A fitted model's guesses for possibly hypothetical materials:

With ML-r²SCAN, we obtain for Y₃Zr₂Ag₅Sn₂Bi₂ (R-3) a ΔE_f of -0.45 eV per atom. Calculations on Pd₂As in contact with ZnS (110) with ML-r²SCAN yield a specific interface energy γ_i of 1.04 J/m². With ML-r²SCAN, we obtain for Hg₂Mo₂O₇ (P-1) an ε_s of 14.9. With ML-r²SCAN with HSE06 band edges, we obtain for Mg on Zr's site in ZrO2 (Pbca) (in the growth that favours it most) (remark: further charges may be stable) a formation energy for E_F in the middle of the band gap of 0.58 eV. With ML-r²SCAN+rVV10 with HSE06 band edges, we obtain for the La_Bi defect in Bi₂Se₃ (C2/m) (remark: further charges may be stable) an acceptor level (0/-) above E_v of 1.13 eV. Calculations on K2AgSbS4 (Pnn2) with ML-HSE06 yield an estimated energy band gap of 2.20 eV. With ML-r²SCAN+rVV10, we obtain for the (100) surface of BiZnO2F (P21/m) an E_vac − E_VBM of 6.34 eV. With ML-r²SCAN, we obtain for SrBAsO₅ (C2/m) (300 K) a lattice thermal conductivity without isotope scattering of 2.76 W m-1 K-1. With ML-r²SCAN, we obtain for Sc₂Cr₂TiO₈ (C2/m) a shear modulus μ of 77 GPa. With ML-r²SCAN, we obtain for Rb₃Co₇AuSe₁₁ (Cmcm) a plasma frequency ω_p of 0.87 eV. With ML-r²SCAN, we obtain for the K₃SrNp₂O₉(10-10) surface (P-3m1) an electron work function of 4.57 eV. With ML-r²SCAN, we obtain for the Ti₆N(611) surface (Pmma) an electron work function of 3.88 eV. With ML-r²SCAN, we obtain for a crystalline V₃MoC₄ electrode on amorphous ZrO₂, with 4.5 O/nm² at the interface (remark: a learned potential made the glass) an unrelaxed work of separation of 3.32 J/m². Calculations on In2S5 (Pbcn) with ML-HSE06 yield a high-frequency dielectric constant ε_∞ of 6.23. Calculations on TiNb₈Pt₁₅Rh₈ (Amm2) with ML-r²SCAN yield a plasma frequency ω_p of 2.65 eV. With ML-HSE06, we obtain for ordered Lu₆PtI₂.₅Cl₇.₅ (Amm2) an estimated energy band gap of 1.02 eV. With ML-r²SCAN, we obtain for Ni₀.₇₂Hf₀.₂₈ amorphous alloy (remark: a learned potential made the glass) a ΔE_form of -0.34 eV per atom. With ML-r²SCAN, we obtain for Zn₆Cu₅Pd (Immm) a shear modulus μ of 39.9 GPa. Calculations on InSe₂O₅F (C222₁) with ML-r²SCAN (remark: without LO-TO splitting) yield a highest-frequency Γ mode without LO–TO splitting of 895 cm^-1. Calculations on MgGe₂ (P-1) with ML-r²SCAN yield an average linear thermal expansivity at T = 300 K of 13.8 ppm/K. Calculations on TaGe₂ in contact with O-terminated diamond (110) with ML-r²SCAN yield a specific interface energy γ_i of -0.95 J/m². With ML-r²SCAN, we obtain for the ZrSb₃Co₈(0001) surface (R3m) a surface formation energy of 1.02 J/m². Calculations on In(101) on MgSiN2(100) (β-NaFeO2 structure) with ML-r²SCAN+rVV10 with HSE06 band edges yield an electron barrier height of 3.08 eV. With ML-r²SCAN+rVV10 with HSE06 band edges, we obtain for a tetragonal CoGa₃ (100) contact on tetragonal BaWO₄ (001) (remark: this method failed a lab check) an electron barrier height of 1.58 eV. Calculations on a-Se₀.₅₉As₀.₂₉Ge₀.₁₂ with ML-r²SCAN with HSE06's shift (remark: a learned potential made the glass; this method failed a lab check) yield an estimated optical band gap E_g from the Tauc plot of 1.64 eV. Calculations on cubic BaNbO₃ (111)/orthorhombic Ti₉Se₂ (010) with ML-r²SCAN+rVV10 (remark: this method failed a lab check) yield a W_sep of 2.55 J/m². With ML-r²SCAN, we obtain for the (310) surface of Ti2MoAl (Cmcm) an electron work function of 4.24 eV. Calculations on the Nb_Ti defect in CaTiTeO₆ (P312) (in the growth limit that most favours this defect) with ML-r²SCAN with HSE06 band edges (remark: further charges may be stable) yield a formation energy for E_F in the middle of the band gap of 0.34 eV. With ML-r²SCAN+rVV10 with HSE06 band edges, we obtain for S on Mg's site in MgZnS2 (I-42d) (remark: further charges may be stable) an acceptor level (0/-) above E_v of 2.20 eV. With ML-r²SCAN, we obtain for the Zr₂NiRe₃(11-20) surface (R-3m) a surface formation energy of 2.80 J/m². Calculations on the Mg₀.₆₂₅Cd₀.₃₇₅Te/Zn₀.₁₂₅Cd₀.₁₂₅Mg₀.₇₅Te heterojunction (substrate: In₀.₈₇₅Al₀.₁₂₅As(001)) with ML-HSE06 + SOC (remark: this method failed a lab check) yield an E_v(Cd₀.₃₇₅Mg₀.₆₂₅Te) - E_v(Zn₀.₁₂₅Cd₀.₁₂₅Mg₀.₇₅Te) of 0.12 eV. Calculations on the La₃AsS₃(01-12) surface (R3c) (from the bulk band edges) with ML-r²SCAN+rVV10 yield an E_vac − E_VBM of 4.20 eV.